At the ML-r2SCAN+rVV10 level, hexagonal InNi2Sb3 (space group P-6m2, No. 187) shows an estimated VBM–CBM gap of 0.00 eV.

At the ML-r2SCAN+rVV10 with HSE06 band edges level, Ba(110) on LiCl(001) (rock salt structure) shows an n-type SBH of 1.78 eV.

According to ML-r2SCAN, Cu3Al on top of a-HfSiO4 (remark: a learned potential made the glass) has an unrelaxed W_ad of 0.82 J/m².

At the ML-r2SCAN+rVV10 level, a (103)-oriented tetragonal CdGeIn2P4 surface (space group I-42m, No. 121) shows an E_surf of 0.93 J/m².

At the ML-r2SCAN level, tetragonal BNdNi (space group P4/nmm, No. 129) shows a K_0 of 74 GPa.

According to ML-r2SCAN+rVV10 with HSE06 band edges, the I41/a CaZnF4 (112)/Pc Ag2ZnSiS4 (010) heterointerface has a band offset VBM(film) − VBM(substrate) of -3.79 eV.

At the ML-DD-RSH-CAM with spin-orbit coupling level, orthorhombic S2SnZn (space group Pnma, No. 62) shows an estimated VBM–CBM gap of 2.34 eV.

At the ML-r2SCAN level, orthorhombic Al3C4Nb6SiZr (space group Cmmm, No. 65) shows an estimated VBM–CBM gap of 0.00 eV.

At the ML-r2SCAN level, YZrNi4Ga2 (space group P-6m2) shows a shear modulus μ of 54 GPa.

According to ML-r2SCAN+rVV10, rhombohedral CsCuTe (space group R-3, No. 148) has an average linear thermal expansivity at T = 300 K of 22.5 ×10⁻⁶ K⁻¹.

At the ML-r2SCAN level, non-crystalline CoFeHfB (atomic ratio Co:Fe:Hf:B = 54:23:10:13) (remark: a learned potential made the glass) shows a density of 9.33 g/cm^3.

According to ML-PBEsol+SOC, tetragonal GaNi7Si2 (space group I4/mmm, No. 139) has a bulk resistivity at room temperature of 15.2 uOhm cm.